Machine-learning estimates, not calculations

a tetragonal ZrO2 (101)/hexagonal BN (0001) stack was studied in surrogate r2SCAN+rVV10, where its separation work equals 0.36 J m-2.
Within surrogate r2SCAN+rVV10, a trigonal PtSe2 (0001)/trigonal IrGe4 (10-11) stack is found to have a separation work of 0.57 J m-2.